compound & functional & remark & density [g/cm³] \\
\hline
amorphous TiO$_{2}$-Nb$_{2}$O$_{5}$ (26.6 mol% Nb$_{2}$O$_{5}$, balance TiO$_{2}$) & ML-r²SCAN+rVV10 & a learned potential made the glass & 4.2 \\
amorphous SiO$_{2}$-HfO$_{2}$-WO$_{3}$-Ta$_{2}$O$_{5}$ (21.8 mol% HfO$_{2}$, 16.6 mol% WO$_{3}$ and 3.6 mol% Ta$_{2}$O$_{5}$, balance SiO$_{2}$) & ML-r²SCAN+rVV10 & a learned potential made the glass & 4.4 \\
amorphous W$_{0.72}$Si$_{0.28}$O$_{1.17}$N$_{1.04}$ & ML-r²SCAN+rVV10 & a learned potential made the glass & 7.0 \\
amorphous Se$_{46}$Ge$_{31}$Sb$_{19}$Te$_{4}$ & ML-r²SCAN+rVV10 & a learned potential made the glass & 5.0 \\
amorphous Se$_{36}$Te$_{34}$Zn$_{17}$Ge$_{13}$ & ML-r²SCAN+rVV10 & a learned potential made the glass & 5.0 \\
amorphous B$_{2}$O$_{3}$-GeO$_{2}$-ZrO$_{2}$-TiO$_{2}$ (27.4 mol% B$_{2}$O$_{3}$, 20.4 mol% ZrO$_{2}$ and 20.4 mol% TiO$_{2}$, balance GeO$_{2}$) & ML-r²SCAN+rVV10 & a learned potential made the glass & 3.4 \\
amorphous Si43Al43Nb14 oxynitride with 7% N & ML-r²SCAN+rVV10 & a learned potential made the glass & 3.0 \\
amorphous ZnO-SnO$_{2}$-Ga$_{2}$O$_{3}$ (19.7 mol% SnO$_{2}$ and 9.3 mol% Ga$_{2}$O$_{3}$, balance ZnO) & ML-r²SCAN+rVV10 & a learned potential made the glass & 5.8 \\
amorphous La$_{2}$O$_{3}$-HfO$_{2}$-B$_{2}$O$_{3}$ (37.9 mol% La$_{2}$O$_{3}$ and 5 mol% B$_{2}$O$_{3}$, balance HfO$_{2}$) & ML-r²SCAN+rVV10 & a learned potential made the glass & 7.3 \\
amorphous As45Ge23Te32 & ML-r²SCAN+rVV10 & a learned potential made the glass & 5.2 \\
amorphous SiO$_{2}$-CaO-Al$_{2}$O$_{3}$ (20.4 mol% CaO and 7.5 mol% Al$_{2}$O$_{3}$, balance SiO$_{2}$) & ML-r²SCAN+rVV10 & a learned potential made the glass & 2.5 \\
amorphous Ge31Sn49Ga20 & ML-r²SCAN+rVV10 & a learned potential made the glass & 5.8 \\
amorphous Bi$_{2}$O$_{3}$-B$_{2}$O$_{3}$-ZrO$_{2}$ (32.6 mol% Bi$_{2}$O$_{3}$ and 22.5 mol% B$_{2}$O$_{3}$, balance ZrO$_{2}$) & ML-r²SCAN+rVV10 & a learned potential made the glass & 6.4 \\
amorphous P$_{2}$O$_{5}$-doped CaO (15.6 mol% P$_{2}$O$_{5}$) & ML-r²SCAN+rVV10 & a learned potential made the glass & 3.1 \\
amorphous Ta70Ca19Si11 oxide & ML-r²SCAN+rVV10 & a learned potential made the glass & 6.5 \\
amorphous Hf$_{0.78}$Sr$_{0.22}$O$_{0.71}$N$_{0.71}$ & ML-r²SCAN+rVV10 & a learned potential made the glass & 8.6 \\